These calculated values have been blurred a little, so none is exact

approximate HSE06 run on orthorhombic Si2N2O, F on the O site next to P at a Si site finished: thermodynamic +2/+1 level above the valence band = 1.51 eV
approximate HSE06 run on monoclinic ZrO2 (P21/c), nearest-neighbor pair of a vacant oxygen site and fluorine at an oxygen site finished: ε(+2/+1) referenced to the valence band edge = 3.62 eV
approximate HSE06 run on monoclinic HfO2, calcium on the hafnium site next to lutetium in place of one hafnium atom (remark: the host may rearrange around Ca_Hf–Lu_Hf(+1); the host may rearrange around Ca_Hf–Lu_Hf(0)) finished: +1/0 thermodynamic level (from VBM) = 0.05 eV
approximate HSE06 run on Hf0.5Zr0.5O2 in hafnia's polar orthorhombic form, with Hf and Zr in alternate (001) planes, N occupying one O site adjacent to the O monovacancy (remark: a level of N_O–v_O may be missing) finished: transition level above valence band (+3/+1) = 2.35 eV
approximate HSE06 run on beta-Si3N4, B on Si's site next to C on Si's site finished: position of the +1/0 level above the VBM = 0.15 eV
approximate HSE06 run on β-Ga2O3, Mg on Ga's site next to Zn on Ga's site (remark: the host may rearrange around Mg_Ga–Zn_Ga(+1)) finished: +1/0 charge-state transition energy above the VBM = 0.8 eV
approximate HSE06 run on bixbyite In2O3, Al_In substitutional defect immediately neighbouring Mo substituting for In finished: +3/+2 level relative to the VBM = 1.71 eV
approximate HSE06 run on α-Al2O3 (R-3c), Ca_Al-Mg_Al pair finished: transition level above valence band (-1/-2) = 1.82 eV
approximate HSE06 run on zinc-blende InP, O on P's site next to Sn on In's site finished: thermodynamic charge transition level (+2/0) from the valence band = 0.26 eV
approximate HSE06 run on crystalline InGaZnO4, with Ga and Zn ordered in rows, Sn on In's site next to interstitial O (remark: Sn_In–O_i(-1) is lower with its parts further apart) finished: position of the +1/-1 level above the VBM = 2.9 eV
approximate HSE06 run on wurtzite AlN, substitutional As on the N sublattice (remark: As_N can rearrange into a lower defect) finished: +3/+2 level, VBM-referenced = 0.03 eV
approximate HSE06 run on hafnon, HfSiO4, V_Hf defect and H at an interstitial site side by side (remark: the host may rearrange around v_Hf–H_i(+2); the host may rearrange around v_Hf–H_i(+1)) finished: +2/+1 charge-state transition energy above the VBM = 0.54 eV
approximate HSE06 run on zinc-blende GaAs, Te on the As sublattice and an extra H atom between lattice sites on neighbouring sites finished: thermodynamic +2/0 level above the valence band = 0.52 eV
approximate HSE06 run on diamond, Si_C-Sn_C pair finished: transition level above valence band (+1/0) = 2.21 eV
approximate HSE06 run on bulk hexagonal BN, complex of substitutional B on the N sublattice and a N atom occupying a B site finished: thermodynamic charge transition level (0/-2) from the valence band = 3.05 eV
approximate HSE06 run on zircon, ZrSiO4, La on Zr's site next to La on Zr's site finished: ε(+2/0) − E_V = 0.15 eV
approximate HSE06 run on silicon, empty Si lattice site paired with substitutional Se on the Si site at nearest-neighbour distance (remark: at or just beyond a band edge in HSE06) finished: thermodynamic +2/+1 level above the valence band = -0.13 eV
approximate HSE06 run on bixbyite Sc2O3, complex of a vacancy left by a missing Sc atom and substitutional Mg on the Sc site at nearest-neighbour separation finished: (0/-1) level measured from the valence band maximum = 1.35 eV
approximate HSE06 run on wurtzite GaN (P63mc), F_i-F_i complex (remark: the host may rearrange around F_i–F_i(+1)) finished: +1/-1 level, VBM-referenced = 1.49 eV
approximate HSE06 run on diamond-cubic Ge, substitutional Ga on the Ge site with a vacancy on the Ge sublattice as its nearest neighbour finished: position of the -2/-3 level above the VBM = 0.27 eV
approximate HSE06 run on zinc-blende GaP, 1NN complex of N occupying one P site with a vacancy left by a missing Ga atom (remark: N_P–v_Ga can rearrange into a lower defect) finished: transition level above valence band (-1/-2) = 0.73 eV
approximate HSE06 run on MgO (Fm-3m), Ti_Mg-V_O complex (remark: Ti_Mg–v_O(+4) may not be converged) finished: energy of the +4/+3 transition above the valence band top = 1.77 eV
approximate HSE06 run on low quartz (SiO2), O vacancy directly beside the O monovacancy finished: 0/-1 level, VBM-referenced = 7.12 eV
approximate HSE06 run on 4H-SiC (P63mc), fluorine on the carbon site beside arsenic substituting for silicon (remark: at or just beyond a band edge in HSE06) finished: location of ε(+3/+2) above the valence band edge = -0.03 eV